Estimated by a model fitted to DFT

Ba3V2O8(0001)/BiNbO4(010) was studied in estimated r²SCAN+rVV10, where its work of interfacial separation equals 0.76 J/m².